bismuth (space group R-3m), Bi vacancy hopping, path: the easiest
functional: ML-r²SCAN+rVV10 on a learned potential's paths
activation energy for migration: 0.3 eV

Ti₂PtBe₂ (space group P4/mbm)
functional: ML-r²SCAN
ħω_p: 3.0 eV